Machine-learning estimates for materials that may not exist (not calculations):

ML-r²SCAN run on SiGe₃C₈ [#5] finished: electronic permittivity = 7.29
ML-r²SCAN run on TiZr₃O₈ [#1], neutral titanium vacancy (V_Ti), Ti-rich limit finished: defect formation energy = 14.39 eV
ML-r²SCAN run on SrNa₂P₄ [#70] finished: predicted band gap = 0.68 eV
ML-HSE06 + spin-orbit coupling run on InSb₀.₁₂₅As₀.₈₇₅–InSb₀.₁₈₇₅As₀.₈₁₂₅ heterointerface, coherently strained to (001)-oriented InAs (remark: this method failed a lab check) finished: hole barrier from the first layer into the second = -0.07 eV
ML-r²SCAN run on Th₂Mn₁₂P₇ [#174] finished: predicted band gap = 0.00 eV
ML-r²SCAN run on NH4InAsP2O8(OH) [P21/c] finished: mean electron mass = 0.64 electron masses
ML-RPBE run on MgIn₄ [#68], (010) slab finished: adsorption energy of H by RPBE = 0.54 eV
ML-r2SCAN+D3 run on amorphous Si11Ge13Te76 (remark: a learned potential made the glass) finished: formation energy = 0.06 eV/atom
ML-r²SCAN run on NaMg7Fe4H24 [P-43m] finished: bulk modulus = 75 GPa
an ML model of a dielectric-dependent hybrid + spin-orbit coupling run on β-Sc0.25Ga1.75O3/β-Al1.5In0.5O3 on β-Ga2O3(010) (remark: this method failed a lab check) finished: hole barrier from the first layer into the second = 0.25 eV
ML-r²SCAN run on Ca₄Ga₅As [#6], (131̄) slab finished: work function = 3.44 eV
ML-r²SCAN run on Sr₂LaSc₄Sb₄S₃ [#139] finished: plasma frequency = 2.49 eV
ML-HSE06 with spin-orbit coupling where it matters, over all directions run on RaGeS3 [P21/c] finished: mean electron mass = 0.95 electron masses
ML-r²SCAN run on H₃AsO₄ [#62] finished: static permittivity = 5.44
ML-r²SCAN run on YGa₂ deposited on F-terminated diamond(001) finished: interface energy = -2.61 J/m²
ML-r²SCAN run on Pt host with Y solute at T = 600 K finished: free energy of segregation to grain boundaries = -0.72 eV
ML-PBEsol run on NdPt₃Ga₂ [#191], (202̄1) slab finished: work function = 4.18 eV
ML-r2SCAN+rVV10 with HSE06 band edges run on gold(001) deposited on aluminum fluoride (112̄0) finished: electron barrier = 1.99 eV
ML-r2SCAN with HSE06 band edges run on In₂GaN₃ [#33], antisite indium on the gallium sublattice (In_Ga), under the most favorable growth conditions for the defect (remark: further charges may be stable) finished: formation energy with Fermi level in mid gap = 0.14 eV
ML-r2SCAN with HSE06 band edges run on Ba₃HfF₁₀ [#63], interstitial hydrogen atom (Hᵢ), under the most favorable growth conditions for the defect (remark: further charges may be stable) finished: formation energy with Fermi level in mid gap = 0.93 eV
ML-r²SCAN run on Mg₂TaN₃ [#12], (111) slab, from the bulk band edges finished: ionization potential = 4.31 eV
ML-r²SCAN run on Co₇B₂Pd₂Rh₂ [#25] finished: plasma frequency = 3.74 eV
an ML model of a dielectric-dependent hybrid + spin-orbit coupling run on CaHf₀.₂₅Zr₀.₇₅O₃–strontium stannate heterointerface, coherently strained to (001)-oriented Ca₀.₅Pb₀.₅SnO₃ (remark: this method failed a lab check) finished: electron barrier from the first layer into the second = -2.10 eV
ML-r2SCAN with HSE06 band edges run on Ti₃Sn₇O₂₀ [#65], fluorine incorporated on the oxygen sublattice (F_O) (remark: further charges may be stable) finished: transition level above valence band (+1/0) = 3.14 eV